Approximate values from a learned model

Calculations on BiAuTe2 in R-3m with ML-r2SCAN+rVV10 yield a hole eff. mass (c direction) of 0.50 m₀.

Calculations on CaSO3 in P63, hexagonal with ML-DFT-r2SCAN yield a hole eff. mass (c direction) of 2.46 m₀.

With ML-r2SCAN+rVV10, we obtain for KAcMgBr6 in P-31c, trigonal a hole eff. mass (c direction) of 5.1 m₀.

Calculations on Ba2SiSe4 in Ama2, orthorhombic with ML-r2SCAN+rVV10 yield a hole eff. mass (c direction) of 2.27 m₀.

Calculations on Ca3TcH7 in I212121, orthorhombic with ML-DFT-r2SCAN yield a hole eff. mass (c direction) of 6.0 m₀.

Calculations on BaC2 in Immm, orthorhombic with ML-DFT-r2SCAN yield a hole eff. mass (c direction) of 2.27 m₀.

With ML-DFT-r2SCAN, we obtain for Na2Si2S5 in Cmcm, orthorhombic a hole eff. mass (c direction) of 2.64 m₀.

Calculations on InTeF in P4/nmm, tetragonal with ML-DFT-r2SCAN yield a hole eff. mass (c direction) of 4.3 m₀.

Calculations on Sr3In4CoCu3O12 in R-3c, rhombohedral with ML-r2SCAN+U yield a hole eff. mass (c direction) of 12.5 m₀.

Calculations on Rb3KTl2F6 in C2/m, monoclinic with ML-DFT-r2SCAN yield a hole eff. mass (c direction) of 6.0 m₀.

With ML-r2SCAN+rVV10, we obtain for Rb2MgSnS4 in I4/m a hole eff. mass (c direction) of 2.13 m₀.

With ML-r2SCAN+U, we obtain for Mg6InCr(BO3)6 in R-3, rhombohedral a hole eff. mass (c direction) of 8.6 m₀.

With ML-r2SCAN+rVV10, we obtain for Rb3Ca2PaSe6 in C2/m a hole eff. mass (c direction) of 6.0 m₀.

With ML-r2SCAN+rVV10, we obtain for TlCdIrBr6 in P312, trigonal a hole eff. mass (c direction) of 2.07 m₀.

With ML-r2SCAN+rVV10, we obtain for Y4Sc4Te3S9 in C2/m, monoclinic a hole eff. mass (c direction) of 0.86 m₀.

Calculations on RbThAs2 in R-3m, rhombohedral with ML-r2SCAN+rVV10 yield a hole eff. mass (c direction) of 3.6 m₀.

With ML-DFT-r2SCAN, we obtain for K3RbNa4Sm8O16 in P21/c, monoclinic a hole eff. mass (c direction) of 5.0 m₀.

Calculations on Be4MnTe4S in I-4 with ML-r2SCAN+rVV10 yield a hole eff. mass (c direction) of 1.12 m₀.

Calculations on K2Ga2O(OH)6 in Aea2, orthorhombic with ML-DFT-r2SCAN yield a hole eff. mass (c direction) of 11.3 m₀.

With ML-r2SCAN+rVV10, we obtain for C4H4Mo2P2O6 in Pbca, orthorhombic a hole eff. mass (c direction) of 8.7 m₀.

Calculations on FrIO4 in I41/a with ML-DFT-r2SCAN yield a hole eff. mass (c direction) of 20.5 m₀.

With ML-DFT-r2SCAN, we obtain for Mg3Zr2O7 in Cmcm, orthorhombic a hole eff. mass (c direction) of 1.85 m₀.

With ML-r2SCAN+rVV10, we obtain for NaAgIn2S4 in Imma a hole eff. mass (c direction) of 1.19 m₀.

With ML-r2SCAN+rVV10, we obtain for Rb3TaPoSe3 in R3m, rhombohedral a hole eff. mass (c direction) of 1.63 m₀.